{"compound": "β-Ga1.75In0.25O3/β-Y2O3 heterostructure, coherently strained to (001)-oriented β-Ga2O3", "method": "an ML model of a dielectric-dependent hybrid+SOC", "remark": "this method failed a lab check", "conduction-band offset (β-Y2O3 minus β-In0.25Ga1.75O3) [eV]": 2.09}
{"compound": "ThV4O12", "space_group": "I41/acd", "method": "ML-DFT (r2SCAN)", "hole mass [m0]": 13.7}
{"compound": "Hf3In2", "space_group": "P4/mbm", "method": "ML-r2SCAN, quasi-harmonic to first order", "αV/3 at 300 K (r2SCAN) [×10⁻⁶ K⁻¹]": 9.2}
{"compound": "a-Al0.7Si0.3O1.65 on 4H-SiC", "method": "ML-r2SCAN with hybrid band edges", "remark": "a learned potential made the glass; this method failed a lab check", "electron injection barrier [eV]": 1.47}
{"compound": "InAlAs2(001)/NiZn interface", "method": "ML-DFT (r2SCAN)", "interface energy [J/m2]": 0.90}
{"compound": "Ta2Se/ML MoSe2", "method": "ML-r2SCAN+rVV10", "work of adhesion W_adh for rigid separation [J/m2]": 0.35}
{"compound": "(1 1 2)-oriented Ti3NbFe2 surface", "space_group": "P4/mmm", "method": "ML-RPBE", "H adsorption energy (RPBE) [eV]": -0.91}
{"compound": "LaPtGaSi", "space_group": "Cmcm", "method": "ML-DFT (r2SCAN)", "resistivity ρ at 300 K [μΩ cm]": 27.0}
{"compound": "KAuS5", "space_group": "Ibam", "method": "ML-DFT (r2SCAN)", "hole mass [m0]": 2.33}
{"compound": "LaNi on amorphous HfO2 with 2 O/nm² between them", "method": "ML-DFT (r2SCAN)", "remark": "a learned potential made the glass", "work of adhesion Wad for rigid separation [J/m2]": 3.21}
{"compound": "La2Ni3IrSn4", "space_group": "P4mm", "system": "neutral La vacancy, La-rich", "method": "ML-DFT (r2SCAN)", "formation enthalpy [eV]": 4.43}
{"compound": "(01-12)-oriented Sr3Ta2O8 surface", "space_group": "R-3m", "system": "from the bulk band edges", "method": "ML-hybrid DFT (HSE06)", "ionization energy [eV]": 6.93}
{"compound": "H-terminated diamond(001)/Lu5Si3 interface", "method": "ML-DFT (r2SCAN)", "interface energy [J/m2]": 1.71}
{"compound": "YbDyCu4", "space_group": "C2/m", "method": "ML-DFT (PBEsol)", "formation energy [eV per atom]": -0.20}
{"compound": "a-SiO2/a-HfO2 interface with Pr–Y oxide interlayer (cation ratio 50:50, total cation dose 3.6×10¹⁴ cm⁻²)", "method": "ML-DFT (r2SCAN)", "remark": "a learned potential made the glass; this method failed a lab check; the HfO2 is largely crystalline", "gate threshold voltage shift [V]": -0.525}
{"compound": "SrZrGe3O9", "space_group": "P-6c2", "method": "ML-DFT (r2SCAN)", "high-frequency dielectric constant ε∞ (r2SCAN)": 3.09}
{"compound": "Mn3OsRu12", "space_group": "P4/mmm", "method": "ML-DFT (r2SCAN)", "predicted VBM–CBM gap [eV]": 0.00}
{"compound": "(1 1 3)-oriented BaPt2W2O2 surface", "space_group": "P4/nmm", "method": "ML-DFT (r2SCAN)", "surface energy γ [J/m2]": 1.17}
{"compound": "3C-SiC(110)/NbB2 interface", "method": "ML-DFT (r2SCAN)", "interface energy [J/m2]": 2.43}
{"compound": "a-SiO2-Al2O3-HfO2 (molar ratio 50.3:22.7:27)", "method": "ML-r2SCAN+rVV10", "remark": "a learned potential made the glass", "ΔE_form [eV per atom]": -3.19}
{"compound": "fcc Ba", "system": "Ga as a dilute alloying solute", "method": "ML-DFT (r2SCAN)", "ΔH_sol (elemental solute reference) [eV]": -0.12}
{"compound": "(1 1 0)-oriented Co3Ni2Mg surface", "space_group": "P4/mmm", "method": "ML-DFT (r2SCAN)", "work function φ [eV]": 4.43}
{"compound": "(01-14)-oriented Y2HfTaN4 surface", "space_group": "P3m1", "method": "ML-DFT (r2SCAN)", "work function φ [eV]": 2.23}
{"compound": "amorphous Co69P31 oxide", "method": "ML-r2SCAN+rVV10", "remark": "a learned potential made the glass", "Young's modulus of elasticity [GPa]": 72}
{"compound": "ZnO(10−10) covered by Ta(110)", "method": "ML-r2SCAN+rVV10 with HSE06 band edges", "n-type SBH [eV]": -0.27}
{"compound": "Fr3AlF6", "space_group": "P63/m", "method": "ML-DFT (r2SCAN)", "hole mass [m0]": 14.0}
{"compound": "crystalline Hf3TiN4 gate electrode on a-ZrO2, interfacial oxygen 2 nm⁻²", "method": "ML-DFT (r2SCAN)", "remark": "a learned potential made the glass", "work of adhesion Wad for rigid separation [J/m2]": 4.59}
{"compound": "SrCa2O3", "space_group": "P-3m1", "system": "yttrium substitutional on strontium", "method": "ML-r2SCAN with HSE06 band edges", "remark": "further charges may be stable", "trap level Et − Ev (1+/0) [eV]": 5.00}
{"compound": "Sr2Au", "space_group": "P-62m", "method": "ML-hybrid DFT (HSE06)", "predicted VBM–CBM gap [eV]": 0.00}
{"compound": "Cmcm YSi(010)/Pmc21 ScAlN2(110) [wurtzite (10-10)], coincidence cell 2", "method": "ML-r2SCAN+rVV10 with HSE06 band edges", "remark": "this method failed a lab check", "n-type SBH [eV]": 1.39}
{"compound": "Ti5Te4 on β-Ga2O3(001)", "method": "ML-DFT (r2SCAN)", "interface energy [J/m2]": -2.50}
{"compound": "Fr2Pd3S4", "space_group": "Fmmm", "method": "ML-r2SCAN+rVV10", "average electron effective mass [m0]": 1.29}